# Learned estimates of DFT results for real and hypothetical materials

[an ML model of the study of adsorption in HSE06+D4 (starting from r²SCAN's structures)] TlNiS2O8(001) surface in No. 12: ΔE_ads(NH3) at the HSE06-D4 level = -1.1 eV
[ML-r²SCAN+rVV10] bilayer Na2Pd(OH)6 (remark: this method failed a lab check): work of separation W_sep = 0.60 J m-2
[ML-r²SCAN+rVV10 with HSE06 band edges] R-3m MgB9N(0001) on C2/c Bi2Se3O10(100): valence band lineup (MgB9N measured from Bi2Se3O10) = 2.4 eV
[ML-r2SCAN] Th2CeO6 in No. 164: estimated electronic band gap = 2.2 eV
[ML-r²SCAN+rVV10] interface between Bi(0001) and monazite-type LaPO4(010) (remark: this method failed a lab check): W_sep = 0.3 J m-2
[ML-r2SCAN] Mo2Al3Y9O24 in No. 148: average linear thermal expansion coefficient at 300 K = 9 ×10⁻⁶ K⁻¹
[ML-r²SCAN with HSE06's shift] amorphous Te0.45As0.42Ge0.13 (remark: a learned potential made the glass; this method failed a lab check): estimated E_g (Tauc) = 0.7 eV
[ML-r2SCAN] Ge2MoO7 in No. 24, Mo/Ge site exchange, charge: 0: formation energy of a pair of neighbouring anti-site defects = 1.8 eV
[ML-r2SCAN] AuPdSrAs2(100) surface in No. 129: work function = 4.0 eV
[ML-r²SCAN+rVV10] amorphous Ti0.49Se0.3Te0.21 (remark: a learned potential made the glass): tensile modulus = 59 GPa
[ML-r²SCAN+rVV10] amorphous Nb0.52N0.37H0.11 (2.640 g/cc) (remark: a learned potential made the glass): formation energy = -0.7 eV/atom
[ML-HSE06] Ba2In2O5 in I-42m: ε_∞ = 3.9
[ML-r²SCAN with HSE06 band edges] MnBaO2I in No. 63, Ba_i, at the defect's most favorable μ limit (remark: further charges may be stable): defect formation energy at mid-gap = 4.0 eV
[ML-r2SCAN] Zn2CaAs2 in No. 139, calculated at 300 K: lattice thermal conductivity κ_l in the absence of isotopic disorder = 2.1 W m⁻¹ K⁻¹
[ML-HSE06] Ru3P2S2 in I213: estimated electronic band gap = 0.1 eV
[ML-r²SCAN+rVV10] orthorhombic NiB(111) on tetragonal Hf2Si(101) (remark: this method failed a lab check): W_sep = 3.8 J m-2